ML-r2SCAN meta-GGA gives NdFO (space group R-3m) an electronic contribution to the dielectric constant from r2SCAN of 3.4.
ML-r2SCAN meta-GGA predicts that TiAs12O20 (space group I23) has a predicted E_gap of 3.1 eV.
ML-r²SCAN with HSE06 band edges gives Li on Mg's site in SrMgP3O2N5 (space group P21/c) (in the growth that favours it most) (remark: further charges may be stable) a defect formation energy at mid-gap of 0.1 eV.
ML-r2SCAN meta-GGA gives BaTi(AlO3)2 (space group R-3) (remark: without LO-TO splitting) a top zone-centre optical mode of 790 cm^-1.
ML-r²SCAN+rVV10 predicts that Na(110) on Ga2O3(11−20) (corundum structure) (remark: this method failed a lab check) has an interfacial cleavage energy of 1.3 J m⁻².
ML-r²SCAN+rVV10 with HSE06 band edges gives Ca on Rb's site in Rb2Ni3S4 (space group P63/mmc) (in the growth that favours it most) (remark: further charges may be stable) a defect formation energy at mid-gap of 1.6 eV.
ML-r²SCAN+rVV10 gives glassy Sc-Si-Ti-K-O (cation ratio Sc:Si:Ti:K = 49:23:22:6) (remark: a learned potential made the glass) a Young modulus of 101 GPa.
ML-r2SCAN meta-GGA gives Zr2TaH2 (space group P-3m1) an electrical resistivity at 300 K of 25 micro-ohm cm.
ML-r²SCAN+U predicts that La3Sc2Ga2Fe3F30 (space group R-3) has a formation energy from the elements of -3.6 eV per atom.
ML-r2SCAN meta-GGA gives the (20-1) surface plane of Ta5O2 (space group C2/c) an E_vac − EF of 4.1 eV.
ML-r2SCAN meta-GGA predicts that glassy Zr-Ta-Hf-O (cation ratio Zr:Ta:Hf = 52:33:15) (remark: a learned potential made the glass) has a static dielectric constant of 22.
ML-r²SCAN+rVV10 gives Ga6Si2ON (space group Fm-3m) a predicted E_gap of 0.0 eV.
ML-r2SCAN meta-GGA gives Ba2Mo3 (space group P321) a formation energy from the elements of 0.3 eV per atom.
ML-r²SCAN with HSE06's shift predicts that glassy Mg-Te-La (34 at.% Te and 19 at.% La, balance Mg) (remark: a learned potential made the glass; this method failed a lab check) has a predicted optical band gap Eg from the Tauc plot of 2.2 eV.
ML-r2SCAN meta-GGA gives ZrTi2O6 (space group P-31m) (remark: without LO-TO splitting) a top zone-centre optical mode of 741 cm^-1.
ML-r²SCAN+rVV10 gives Ba2BiAlSe5 (space group Cmc21) (remark: without LO-TO splitting) a top zone-centre optical mode of 409 cm^-1.
ML-r²SCAN+rVV10 with HSE06 band edges predicts that a lutetium vacancy defect in LuS2 (space group C2/m) (remark: further charges may be stable) has a (0/−1) thermodynamic transition level above the valence band edge of 0.8 eV.
ML-HSE06 hybrid DFT predicts that SrYCuSe3 (space group Cmcm) has a predicted E_gap of 1.9 eV.
ML-r2SCAN meta-GGA gives KAs5S8 (space group Cm) a K0 of 16 GPa.
ML-r2SCAN meta-GGA gives ZrNi2Ga on ZnTe(110) an interface energy E_int of 0.4 J m⁻².
ML-r2SCAN meta-GGA gives TmOCl (space group P4/nmm) (at 300 K) a lattice thermal conductivity κl in the absence of isotopic disorder of 5 W m⁻¹ K⁻¹.
ML-r2SCAN meta-GGA gives CaLaZn4 (space group F-43m) a shear elastic modulus of 27 GPa.
ML-r²SCAN+rVV10 with HSE06 band edges gives the Ca4As2O(001)/PdP2O6(210) heterointerface a valence band offset Ev(Ca4As2O) − Ev(PdP2O6) of 2.0 eV.
ML-r²SCAN with HSE06 band edges predicts that sulfur on the cadmium site in Cd3BeS4 (space group I-42m) (remark: further charges may be stable) has a (0/−1) thermodynamic transition level above the valence band edge of 1.8 eV.
ML-r2SCAN meta-GGA predicts that La in the Al matrix (T = 550 K) has a Gibbs energy of GB segregation of -1.8 eV.
ML-r²SCAN+rVV10 gives BaPtSe3 (space group P21) a predicted E_gap of 0.7 eV.
ML-r2SCAN meta-GGA gives AuTlS2 (space group R-3m) an effective mass (holes) of 0.7 m0.
ML-r²SCAN+rVV10 gives AgGaSe2(110) with a Ba2ZnBi2(011) overlayer, lattice match 2 (remark: this method failed a lab check) a work of separation (WoS) of 0.8 J m⁻².
ML-r2SCAN meta-GGA predicts that TiRuPdMn (space group P4mm) has a formation energy from the elements of -0.5 eV per atom.
ML-r²SCAN with HSE06's shift gives glassy Hf-La-O (cation ratio Hf:La = 56:44) (remark: a learned potential made the glass; this method failed a lab check) a predicted optical band gap Eg from the Tauc plot of 5.4 eV.
ML-HSE06 + spin-orbit coupling gives the interface of In0.3125Ga0.6875As0.6875P0.3125 with AlAs grown on GaAs(001) (remark: this method failed a lab check) a valence band offset Ev(In0.3125Ga0.6875As0.6875P0.3125) − Ev(AlAs) of 0.5 eV.
ML-r2SCAN meta-GGA gives the (111) surface plane of TaW2Ir (space group P4/nmm) a surface energy of 3.1 J m⁻².